Within ML-hybrid DFT (HSE06), Li on Ca's site in Ca3Se2O (Cc) (remark: further charges may be stable) is found to have a charge-state transition level (1+/0) referenced to the VBM of 0.47 eV.
TaFeP (Pnma, #62) was studied in ML-DFT (r2SCAN), where its intrinsic resistivity at 300 K equals 54 μΩ-cm.